Learned estimates of DFT results for known or invented materials (not simulated directly):

hexagonal SbTeCl (space group P63mc, hexagonal) by ML-r2SCAN+rVV10 => energy separation ΔE to the next valence band 0.960 eV
monoclinic InSc3S6 (space group C2, monoclinic) by ML-r2SCAN+rVV10 => energy separation ΔE to the next valence band 0.063 eV
Zr4C7SeO24 (space group P31c) by ML-r2SCAN+rVV10 => energy separation ΔE to the next valence band 0.004 eV
orthorhombic SmMgKF6 (space group Imma, orthorhombic) by ML-r2SCAN => energy separation ΔE to the next valence band 0.004 eV
SrLaFe3O7 (space group Cmm2) by ML-r2SCAN => energy separation ΔE to the next valence band 0.001 eV
monoclinic MoLaO4F (space group C2/m, monoclinic) by ML-r2SCAN => energy separation ΔE to the next valence band 0.054 eV
hexagonal RbK2As (space group P63/mmc, hexagonal) by ML-r2SCAN+rVV10 => energy separation ΔE to the next valence band 0.003 eV
monoclinic Ca3Sr3TeSe5 (space group C2/m, monoclinic) by ML-r2SCAN+rVV10 => energy separation ΔE to the next valence band 0.008 eV
ZrCuAg3S4 (space group P4/nbm) by ML-r2SCAN+rVV10 => energy separation ΔE to the next valence band 0.003 eV
monoclinic ordered KZnSi0.5Ge0.5HO4 (space group Pc, monoclinic) by ML-r2SCAN => energy separation ΔE to the next valence band 0.003 eV
Ag3Cu3N2S8 (space group P2) by ML-r2SCAN => energy separation ΔE to the next valence band 0.008 eV
Bi2Pd3S8 (space group C2/m) by ML-r2SCAN+rVV10 => energy separation ΔE to the next valence band 0.218 eV
orthorhombic Mg3SnTe4 (space group Pmn21, orthorhombic) by ML-r2SCAN+rVV10 => energy separation ΔE to the next valence band 0.068 eV
LiScTi2O6 (space group R3) by ML-r2SCAN => energy separation ΔE to the next valence band 0.009 eV
rhombohedral ScBi3Se6 (space group R-3, rhombohedral) by ML-r2SCAN+rVV10 => energy separation ΔE to the next valence band 0.029 eV
tetragonal SnSr2Te2F2 (space group P-4m2, tetragonal) by ML-r2SCAN+rVV10 => energy separation ΔE to the next valence band 1.370 eV
CuAlHfSe2S (space group Cmcm) by ML-r2SCAN => energy separation ΔE to the next valence band 0.087 eV
orthorhombic V2NbNaO8 (space group Pnma, orthorhombic) by ML-r2SCAN => energy separation ΔE to the next valence band 0.000 eV
monoclinic InBi2YO6 (space group P21/c, monoclinic) by ML-r2SCAN => energy separation ΔE to the next valence band 0.002 eV
LiHg2TeAs2Br2F17 (space group C2) by ML-r2SCAN => energy separation ΔE to the next valence band 0.224 eV
trigonal CsSb3O8 (space group P-3m1, trigonal) by ML-r2SCAN => energy separation ΔE to the next valence band 0.003 eV
Cr3Sn4TeW4O24 (space group P-31c) by ML-r2SCAN => energy separation ΔE to the next valence band 0.003 eV
monoclinic Sc2CaTe3Se (space group P2, monoclinic) by ML-r2SCAN => energy separation ΔE to the next valence band 0.080 eV
TlGeSe3 (space group Aea2) by ML-r2SCAN => energy separation ΔE to the next valence band 0.112 eV
rhombohedral Cu2CaTeO6 (space group R3, rhombohedral) by ML-r2SCAN => energy separation ΔE to the next valence band 0.012 eV
orthorhombic Mn6MgAs4S11 (space group Imm2, orthorhombic) by ML-r2SCAN => energy separation ΔE to the next valence band 0.104 eV
monoclinic AgYBaS3 (space group C2/m, monoclinic) by ML-r2SCAN+rVV10 => energy separation ΔE to the next valence band 0.522 eV
rhombohedral KSi3NiSnP5 (space group R3c, rhombohedral) by ML-r2SCAN => energy separation ΔE to the next valence band 0.130 eV
tetragonal Cd2IBrF2 (space group P4mm, tetragonal) by ML-r2SCAN+rVV10 => energy separation ΔE to the next valence band 0.022 eV
triclinic In3LaAs12O27 (space group P-1, triclinic) by ML-r2SCAN => energy separation ΔE to the next valence band 0.037 eV
orthorhombic Ac2AgCsF8 (space group Pmmm, orthorhombic) by ML-r2SCAN => energy separation ΔE to the next valence band 0.033 eV
CaLa2S4 (space group I-42d) by ML-r2SCAN+rVV10 => energy separation ΔE to the next valence band 0.000 eV